Rough figures, taken from calculations and perturbed at random

According to approximate HSE06, F on O's site next to In on Sn's site in litharge-type SnO has a binding energy (Fermi level at mid-gap) of 0.67 eV.
At the approximate HSE06 level, the nearest-neighbour configuration of Lu at a site normally held by Hf and substitutional Zr on the Hf site in monoclinic HfO2 shows a binding energy evaluated at the host's own trapped hole's level of -0.36 eV.
At the approximate HSE06 level, Mo_i, q = +6 in In2O3 (Ia-3) (bixbyite) (remark: r2SCAN's barrier changed by -0.56 eV from the smaller supercell to the larger, so it may not be converged in the cell's size; In r2SCAN another form that isn't compact lies up to 0.7 eV below the one that the barrier counts from; The lowest form's or the saddle's largest moves, in the smaller cell and then in HSE06, add up to over 0.8 Å, so HSE06's value is less sure) shows a migration barrier (in all three dimensions) of 2.15 eV.
At the approximate HSE06 level, the P_Se substitutional defect immediately neighbouring P substituting for Se in 2H-WSe2 (P63/mmc) (remark: P_Se–P_Se(0) has its parts in two layers) shows a neutral complex dissociation energy of -0.19 eV.
According to approximate r2SCAN, diffusing Au interstitials in the +1 charge state in bixbyite Y2O3 has an activation energy for migration (in all three dimensions) of 0.54 eV.
According to approximate HSE06, a Ga_Zn substitution next to a V_Zn vacancy in crystalline InGaZnO4, with Ga and Zn ordered in rows has a fixed-charge binding energy for Ga_Zn(+1) + v_Zn(-2) → Ga_Zn–v_Zn(-1) of 1.22 eV.
According to approximate HSE06, the nearest-neighbour configuration of an extra Li atom between lattice sites and the Li_Ga substitutional defect in wurtzite GaN has a 0/-1 level relative to the VBM of 0.47 eV.
According to approximate HSE06, F on the O site paired with substitutional Sn on the Si sublattice in α-quartz SiO2 has a thermodynamic +1/0 level above the valence band of 4.41 eV.